Estimated by a model fitted to DFT

* Al3Sc(111) on top of graphite-type C(0001): ML-estimated r2SCAN+rVV10 (remark: this method failed its lab check) separation work 0.29 J/m^2
* I4/mcm Pt3Ge(211) deposited on P63/mmc Mg(0001): ML-estimated r2SCAN+rVV10 ideal work of separation (W_sep) 3.22 J/m^2
* Fddd TiGe2(001) deposited on Fd-3m LaNi2(111): ML-estimated r2SCAN+rVV10 ideal work of separation (W_sep) 2.81 J/m^2
* P3221 SiO2(10-10) on Cmc21 Ge2ON2(110): ML-estimated r2SCAN+rVV10 ideal work of separation (W_sep) 3.31 J/m^2